Estimates from a network trained on simulations for known or invented materials.

When Pd(001) on ZrC(001) (rock salt structure) is calculated with ML-r2SCAN+rVV10 (remark: this method failed a lab check), the W_sep is 3.3 J/m^2.
We ran ML-r2SCAN+rVV10 on Li(110) on NbN(001) (rock salt structure) (remark: this method failed a lab check) and found that its W_sep is 1.7 J/m^2.